Machine-learning estimates, not calculations

We ran ML-estimated HSE06 on a F atom at an interstitial site beside a Hf atom occupying a Ga site in CuAu-I ordered InGaAs2 [P-4m2] (an ordered alloy) and found that its pair binding energy at total charge 0 is 0.66 eV.
When a complex of B at a Sr site and Sb replacing a Ti atom in tetragonal SrTiO3 [I4/mcm] is calculated with ML-predicted HSE06, the energy released by the reaction B_Sr(+1) + Sb_Ti(+1) → B_Sr–Sb_Ti(+2) is 0.15 eV.
When Cl at a site normally held by O adjacent to the Li interstitial in β-Ga2O3 is calculated with ML-HSE06, the pair binding energy at total charge +2 is -0.35 eV.
We ran estimated HSE06 on a complex of the Sn_Si substitutional defect and C occupying one O site at nearest-neighbour separation in Si2N2O [Cmc21] and found that its fixed-charge binding energy (q = -1) is 0.49 eV.
We ran estimated r2SCAN on Zr on interstitial sites carrying total charge +2 in Si [Fd-3m] (diamond-cubic) and found that its migration energy is 1.89 eV.
We ran ML-estimated r2SCAN on vacancy-mediated Sb diffusion in Co [P63/mmc] (hcp, on Co's site, paired with a vacancy of Co) and found that its activation energy for migration is 0.89 eV.
We ran estimated HSE06 on a nearest-neighbor pair of an extra, interstitial O atom and substitutional Re on the La sublattice in hexagonal La2O3 and found that its energy gain upon Re_La(-1) + O_i(-2) → Re_La–O_i(-3) is 0.36 eV.
When the B_Al-Cl_O pair in sapphire (Al2O3) is calculated with surrogate HSE06 (remark: shallow levels aren't counted), the transition level for -1/-3 relative to the VBM is 7.86 eV.
When the +2 state of Ba interstitial in anatase TiO2 is calculated with ML-r2SCAN, the long-range migration barrier is 1.17 eV.
When Cl in interstitial configuration in the -1 charge state in WS2 (bulk 2H) is calculated with ML-predicted HSE06, the energy barrier for diffusion (excluding formation) is 0.79 eV.
We ran ML-predicted HSE06 on interstitial Be and a vacant Mg site on neighbouring sites in rock-salt MgO and found that its binding energy, neutral complex from neutral partners is 12.68 eV.
When a single In atom replacing Al and Ti substituting for Al side by side in wurtzite AlN [P63mc] is calculated with estimated HSE06, the charge-neutral pair binding energy is 0.03 eV.
We ran estimated HSE06 on a complex of substitutional Al on the Hf sublattice and Lu in place of one Hf atom in monoclinic HfO2 [P21/c] (remark: shallow levels aren't counted) and found that its thermodynamic 0/-2 level above the valence band is 1.43 eV.
When a nearest-neighbor pair of Re substituting for Zr and an As_Hf substitution in Hf0.5Zr0.5O2 in hafnia's polar orthorhombic form, with Hf and Zr in alternate (001) planes is calculated with ML-estimated HSE06 (remark: shallow levels aren't counted), the depth of the 0/-1 level below the CBM is 1.75 eV.
We ran surrogate HSE06 on the As_B-K_B complex in bulk hexagonal BN (remark: shallow levels aren't counted) and found that its ε(0/-1) referenced to the valence band edge is 3.72 eV.
When La on Hf's site next to Na on Hf's site in hafnon (HfSiO4) is calculated with ML-estimated HSE06, the binding energy for La_Hf(0) + Na_Hf(+1) → La_Hf–Na_Hf(+1) is 0.45 eV.
We ran ML-HSE06 on Pt on Ge's site next to S on Ge's site in diamond-cubic Ge [Fd-3m] and found that its fixed-charge binding energy (q = +1) is 1.26 eV.
We ran ML-estimated HSE06 on Sc at a site normally held by C next to Si on the C sublattice in diamond (C) and found that its binding energy (attraction positive) for Sc_C(0) + Si_C(0) → Sc_C–Si_C(0) is -0.48 eV.
When Zn on C's site next to Zn on Si's site in 4H-SiC is calculated with ML-estimated HSE06, the pair binding energy at total charge -1 is 1.84 eV.
When the Si vacancy as a nearest neighbour of an interstitial F atom in α-quartz SiO2 is calculated with ML-HSE06, the defect-pair binding energy for v_Si(0) + F_i(0) → v_Si–F_i(0) is 2.23 eV.
We ran ML-estimated HSE06 on a vacant sulfur site beside silicon on the molybdenum site in bulk 2H-MoS2 (remark: shallow levels aren't counted) and found that its transition level above valence band (-1/-2) is 1 eV.
We ran estimated HSE06 on the Mn interstitial paired with substitutional Hf on the Si site at nearest-neighbour distance in beta-Si3N4 (remark: shallow levels aren't counted) and found that its thermodynamic +1/0 level above the valence band is 3 eV.
We ran surrogate HSE06 on selenium substituting for arsenic beside a S_As substitution in cubic BAs [F-43m] and found that its binding energy (positive if they attract) (between neutral defects) is 0.9 eV.
We ran estimated HSE06 on S in place of one N atom next to a vacant N site in wurtzite GaN [P63mc] (remark: shallow levels aren't counted) and found that its ε(+2/+1) referenced to the valence band edge is 2.43 eV.
When mobile interstitial Sb carrying total charge +5 in zircon, ZrSiO4 is calculated with estimated r2SCAN, the rate-limiting migration barrier is 2.02 eV.
We ran ML-estimated HSE06 on Cd(i) in charge state +1 in SiGe [F-43m] (ordered zinc-blende) and found that its migration barrier is 0.72 eV.
When the Si_Ga-Li_i complex in zinc-blende GaAs [F-43m] is calculated with surrogate HSE06, the binding energy, neutral complex from neutral partners is -0.13 eV.
We ran ML-HSE06 on a vacant S site and a single Ge atom replacing Zn on neighbouring sites in zinc-blende ZnS (remark: shallow levels aren't counted) and found that its 0/-1 ionization level above the VBM is 2.91 eV.
We ran ML-estimated HSE06 on a complex of La at an Al site and an O interstitial in zinc-blende AlAs and found that its stabilization energy of the pair in La_Al(0) + O_i(0) → La_Al–O_i(0) is 0.29 eV.
When interstitial Br [+3] in rhombohedral LaAlO3 is calculated with surrogate HSE06, the energy barrier for diffusion (excluding formation) is 1.86 eV.
We ran ML-predicted HSE06 on the first-neighbour pair formed by Al occupying one Y site and Fe at an interstitial site in C-type Y2O3 and found that its association energy for Al_Y(-1) + Fe_i(-1) → Al_Y–Fe_i(-2) is 0.7 eV.
When the Lu_Ga-Nb_Ga complex in zinc-blende GaP is calculated with ML-estimated HSE06 (remark: shallow levels aren't counted), the ε(0/-1) measured down from the conduction band edge is 0.14 eV.